Estimates from a network trained on simulations for real and hypothetical materials (not simulated directly)

According to ML-r2SCAN, PbFeO2 (R-3m) has a bulk modulus of 130 GPa.

According to ML-r2SCAN, RuGa2Ca6 (P-62m) has a bulk modulus of 34.7 GPa.

According to ML-r2SCAN on a learned potential's paths, interstitial Li diffusion in Li6IrO6 (Cmc21, orthorhombic) (ion charge: 2, path: the easiest) has a migration barrier of 0.35 eV.

According to ML-r2SCAN+rVV10, Ca2HBr2F (P42/nmc, tetragonal) has a mean electron effective mass of 0.80 m_e.

At the ML-r2SCAN+rVV10 with HSE06 band edges level, HfH2(101) deposited on MgF2(110) (remark: this method failed a lab check) shows an electron barrier of 2.25 eV.

According to ML-r2SCAN+rVV10, the (010) surface plane of TlHg2Cl5 (P21/m, monoclinic) has an ionization energy of 7.22 eV.

At the ML-RPBE level, the (11-1) surface plane of Au2GaTe3 (Cc, monoclinic) shows an adsorption energy of Cl by RPBE of -0.11 eV.

At the ML-r2SCAN+rVV10 level, melt-quenched amorphous silicon boron aluminum oxynitride (B/(Si+B+Al) = 0.17, Al/(Si+B+Al) = 0.12, N/(N+O) = 0.35) (remark: a learned potential made the glass) shows a density of 2.52 g/cm³.

According to ML-r2SCAN, the (20-1) surface of Lu2Si2O7 (C2/m) has a surface energy of 1.31 J/m2.

According to ML-r2SCAN+U, CdAgHgCl2O2 (P1) has a bulk modulus of 37.9 GPa.

According to an ML model of the study of adsorption in HSE06 (starting from r2SCAN's structures), the (100) surface of Hf2U3TiPb6O21 (Fdd2) has an adsorption energy of F by HSE06 of 0.80 eV.

At the ML-r2SCAN level, the (010) surface plane of Ba3HgRu2O9 (C2/c, monoclinic) (from the bulk band edges) shows an ionization energy of 4.08 eV.